Q: What does ML-r2SCAN with HSE06 band edges give for a Niᵢ center in tetragonal bismuth(III) oxide (Bi₂O₃) (space group P-42₁c, tetragonal) (remark: further charges may be stable)?
A: The ε(1+/0) − Ev is 2.50 eV.

Q: What does ML-HSE06 hybrid DFT give for a Cuᵢ center in orthorhombic BaAg₂Se₂ (space group Pnma, orthorhombic) (remark: further charges may be stable)?
A: The ε(1+/0) − Ev is 1.49 eV.